Estimates, from a fitted model

# ML-estimated enthalpy of formation [eV/atom]; ML-estimated bulk modulus K [GPa]; ML-estimated Young's modulus [GPa]
SrBr$_{2}$O$_{6}$: -0.82 32 41.7
GdKCs$_{2}$Cl$_{6}$: -2.48 19 23.8
PdBr$_{2}$F$_{8}$: -1.05 13 20.7
KIF$_{4}$: -2.00 18 22.2
BiHf: -0.44 90 116
Re$_{3}$FeGa$_{2}$Cs$_{3}$O$_{16}$: -1.92 42 51
Ga$_{6}$Na$_{2}$Sr$_{7}$F$_{34}$: -3.54 59 65
Cu$_{3}$FSe$_{3}$: -0.46 53 51
NbAl$_{0.75}$Cu$_{1.25}$: -0.26 160 202
R$\bar{3}$m RbIF$_{2}$: -1.95 18 21.3
HgHCl$_{2}$: -0.63 13 14.9
Rb3Zn2BrCl6: -1.88 16 20.1
P4/nmm SnSO: -1.16 65 98
SrCe$_{0.96}$Y$_{0.04}$O$_{2.975}$: -3.53 110 146
NaHo3Te3Cl4: -2.02 38 47.6
Mn7SiS12: -0.86 62 71
Cr$_{3}$Ca$_{12}$N$_{11}$: -1.10 90 114
NaRbO: -1.31 36 40.0
PtCd: -0.38 150 133
Cu$_{2}$SiO$_{4}$: -1.79 100 143
HfC$_{0.98}$Ge$_{0.02}$: -1.08 240 435
CuGa$_{2}$Co$_{3}$: -0.21 170 200
SnCe: -0.82 58 78
MoAg$_{2}$O$_{3}$: -1.18 110 80